{"compound": "amorphous Al13Sb12As13Te62", "method": "ML-r2SCAN+D3", "remark": "a learned potential made the glass", "formation energy [eV/atom]": -0.07}
{"compound": "Cs3Rh2Se4 (cesium rhodium selenide)", "space_group": "C2/c", "method": "ML-r2SCAN and HSE06", "static dielectric constant": 10.1}
{"compound": "ScC (scandium carbide)", "space_group": "Fm-3m", "system": "(C_Sc + Sc_C) defect complex, charge: 0", "method": "ML-r2SCAN", "energy to exchange two nearby atoms [eV]": 7.28}
{"compound": "Cs2Te2S", "space_group": "P21", "method": "ML-r2SCAN+rVV10", "electron effective mass [m_e]": 0.64}
{"compound": "crystalline TcW/ZrO2", "method": "ML-r2SCAN", "remark": "a learned potential made the glass; this method failed a lab check", "effective work function [eV]": 4.09}
{"compound": "Fd-3m Ca2Nb2O7(110) covered by P6_3mc BeO(10-10), lattice match 2", "method": "ML-r2SCAN+rVV10 with HSE06 band edges", "valence offset (film less substrate) [eV]": -1.79}
{"compound": "LTO NiLa2O4", "method": "ML-PBEsol+U", "static dielectric constant": 37.6}
{"compound": "InVSe2 (indium vanadium selenide)", "space_group": "Cm", "method": "ML-r2SCAN+rVV10", "predicted band gap [eV]": 0.00}
{"compound": "R-3c Ni3C(01-12) covered by P-4m2 AlGaAs2(100) [zincblende (110)]", "method": "ML-r2SCAN+rVV10", "remark": "this method failed a lab check", "work of separation [J/m²]": 2.68}
{"compound": "Si0.72La0.28O0.572N0.858 glass", "method": "ML-r2SCAN", "remark": "a learned potential made the glass", "static dielectric constant": 13.4}
{"compound": "(La2O3)0.35(SiO2)0.601(Al2O3)0.049 glass", "method": "ML-r2SCAN", "remark": "a learned potential made the glass", "formation energy [eV/atom]": -3.40}
{"compound": "SrRu2Ge2 (strontium ruthenium germanide)", "space_group": "Fddd", "system": "(101) face", "method": "ML-r2SCAN", "work function [eV]": 3.82}
{"compound": "I4/mmm NbPd3(001)/Pnnm PtO2(100)", "method": "ML-r2SCAN+rVV10 with HSE06 band edges", "remark": "this method failed a lab check", "electron barrier [eV]": 0.90}
{"compound": "Fr3RhF6 (francium rhodium fluoride)", "space_group": "C2/c", "method": "ML-r2SCAN", "electron effective mass [m_e]": 5.5}
{"compound": "Ag3B2", "space_group": "P4/mbm", "system": "(301) surface", "method": "ML-r2SCAN", "work function [eV]": 4.52}
{"compound": "La4AlSi3", "space_group": "P63/mmc", "system": "(10-12) surface", "method": "ML-r2SCAN", "surface energy [J/m2]": 0.99}